Estimates for ideal, clean interfaces

estimated r2SCAN+rVV10 gives ZrSi2(001) on a TaB2(10-11) substrate a W_sep of 2.57 J/m^2.
estimated r2SCAN+rVV10 gives MnPt(101) on a BaNb4O6(001) substrate a W_sep of 1.7 J/m^2.
estimated r2SCAN+rVV10 gives YF3(111) with an Y(0001) overlayer (remark: this method failed a lab check: a work of adhesion's change between two substrates) a W_sep of 1.21 J/m^2.
estimated r2SCAN+rVV10 predicts that Fm-3m Pd(111) on P213 RuGe(100) (remark: this method failed a lab check: work of separation) has a W_sep of 3.45 J/m^2.
estimated r2SCAN+rVV10 predicts that Al(100) on a NdGa2(10-11) substrate has a W_sep of 1.99 J/m^2.
estimated r2SCAN+rVV10 gives Ni2Si(001) on a Nb2O5(100) substrate (remark: this method failed a lab check: work of separation) a W_sep of 1.33 J/m^2.
estimated r2SCAN+rVV10 predicts that Nb(110) on NiSi2(111) (fluorite structure) (remark: this method has passed no lab check, and failed one on pairs that react) has a W_sep of 3.63 J/m^2.
estimated r2SCAN+rVV10 gives CaMgC2O6(10-11) on a CaCN2(01-12) substrate a W_sep of 0.61 J/m^2.